| compound | symmetry | case | theory | remark | trap level Et − Ev (+/0) [eV] |
|---|---|---|---|---|---|
| CdTaO₃F | P-1 | Al-on-Cd substitution (AlCd) | ML-hybrid DFT (HSE06) | further charges may be stable | 4.88 |
| CaMg3SiN4 | I41/a | O on N's site | ML-hybrid DFT (HSE06) | further charges may be stable | 3.50 |
| Ac₂TiO₅ | Pna2₁ | Ac antisite on the Ti site (AcTi) | ML-hybrid DFT (HSE06) | further charges may be stable | 0.80 |
| GeO2 | C2221 | interstitial Cu | ML-hybrid DFT (HSE06) | further charges may be stable | 4.72 |
| MgSb₂O₆ | P-31m | O self-interstitial (Oᵢ) | ML-r2SCAN with HSE06 band edges | further charges may be stable | 1.56 |
| MgSnAsP | I2₁2₁2₁ | P vacancy (VP) | ML-DD-RSH-CAM | further charges may be stable | 0.81 |
| AgInTeS | Cc | interstitial Li | ML-hybrid DFT (HSE06) | further charges may be stable | 1.16 |
| leiteite (ZnAs₂O₄) | - | Mg-on-O substitution (MgO) | ML-hybrid DFT (HSE06) | further charges may be stable | 2.62 |
| BaS₃ | P-42₁m | Cl-on-S substitution (ClS) | ML-r2SCAN+rVV10 with HSE06 band edges | further charges may be stable | 0.60 |
| K₃BP₂ | C2/c | K self-interstitial (Kᵢ) | ML-DD-RSH-CAM | further charges may be stable | 3.09 |
| La₂(TeO₃)₃ | Pnma | F-on-O substitution (FO) | ML-r2SCAN with HSE06 band edges | further charges may be stable | 2.34 |
| Ti₂Ir₂BiAs | Pm | Si-on-As substitution (SiAs) | ML-DD-RSH-CAM | further charges may be stable | 0.01 |